C₁₉H₂₄N₄O₂ (P1, triclinic) / ML-r2SCAN+rVV10 / hole mass 11.2 m_e
Fm-3m CaF2(110) on I41/amd YPO4(110), fit 2 / ML-r2SCAN+rVV10 with HSE06 band edges / valence offset (film less substrate) -1.80 eV
crystalline W₃Au/zirconia interface, interfacial oxygen 2 nm⁻² / ML-r²SCAN (remark: a learned potential made the glass) / unrelaxed work of separation 3.13 J/m²
Ta₂InAs₈W₆S (R3̄, rhombohedral) / ML-r²SCAN / plasma frequency 1.92 eV
Lu₃BiS₆ (Ia3̄, cubic), temperature: 300 K / ML-r²SCAN / isotopically pure lattice thermal conductivity 2.80 W/(m K)
Fe5Ga2Bi6 (Pbam), (010) surface / ML-r2SCAN+rVV10 / work function 4.20 eV
Ga2Sn2S5 (Pna21) / ML-r²SCAN / shear modulus 16.3 GPa
titanium nitride (110)/single-layer lead iodide contact / ML-r2SCAN+rVV10 with HSE06 band edges (remark: this method failed a lab check) / electron barrier 0.61 eV
Gd₃AlSe (Pm3̄m, cubic), (100)-oriented surface / ML-r2SCAN+rVV10 / surface energy 0.98 J/m2
lutetium niobate (110) [C2/c] on top of gallium(II) sulfide (0001) [P6₃/mmc], lattice match 2 / ML-r2SCAN+rVV10 (remark: this method failed a lab check) / work of separation 0.40 J/m²
barium iodide (100) [Pnma] on top of boron nitride (0001) [P6₃/mmc] / ML-r2SCAN+rVV10 (remark: this method failed a lab check) / work of separation 0.17 J/m²
Ru(0001) on CaCO3(10−14) (calcite structure) / ML-r2SCAN+rVV10 (remark: this method failed a lab check) / work of separation 0.83 J/m²